{"compound": "Bi2PtO4", "space_group": "I4/mmm", "method": "ML-r2SCAN meta-GGA", "net spin moment [μB per atom]": 0.00}